Estimates, from a fitted model

# ML-estimated thermal conductivity λ [W/(m K)]; ML-estimated shear modulus [GPa]; ML-estimated linear thermal expansivity [ppm/K]; ML-estimated Debye temperature [K]
GaNiY₃Se₇: 1.09 29.5 11.4 255
Rb3InP2: 1.09 9.3 26.2 170
Cd₂Ge: 12.1 25.9 18.5 231
FeAs₂P₂: 8.9 103 10.0 534
Bi₂Cs₃Br₆Cl₃ (No. 164): 0.225 7.2 35.1 127
BeAs: 12.6 68 9.4 481
NiNd₆Te₂: 2.19 21.0 14.9 181
NbAsCl₈O: 0.89 6.1 26.8 163
Ag₂RbI₃: 0.164 5.1 34.6 94.8
Lu0.98Sc0.02VO4 (I41/amd): 7.6 56 4.7 411
CsAgS: 0.61 7.8 29.1 131
CoGa₁.₉₈₂Cr₀.₀₁₈O₄ (No. 62): 5.5 81 8.7 553
NaAg5Te3: 0.223 11.3 26.8 138
YbSr₂Sb₂: 1.37 23.8 15.5 197
Li₀.₆Na₀.₄Ni₀.₄Al₀.₁Co₀.₅O₂ (No. 166): 5.5 72 11.6 559
AuGdSb: 1.64 38.8 13.6 215
GdNiSeO: 3.24 38.5 13.6 248
Mn₄Sc₂Ce₆Ba₃S₁₉: 0.86 32.2 14.3 278
SrFe0.69Ni0.31O3: 3.54 67 11.7 468
KITeO₃: 1.09 12.1 31.5 188
Eu0.85Sr0.15F3: 2.33 34.6 14.5 315
Ni3Bi2F12: 1.65 32.9 15.6 327
CoCu₂Ba₂F₁₁: 1.40 24.6 18.6 298
Cd₀.₉Be₀.₁Se (No. 216): 2.71 17.3 5.3 191